Surrogate-model predictions

Formula & Symmetry & Case & Method & E$_{bind}$ for (Al$_\text{C}$-Al$_\text{Si}$)′ formed from Al$_\text{C}^{×}$ + Al$_\text{Si}$′ (energy cost of separating the pair) [eV] \\
\hline
4H-SiC & P63mc & Al on C's site next to Al on Si's site & ML-hybrid DFT (HSE06) & 0.22 \\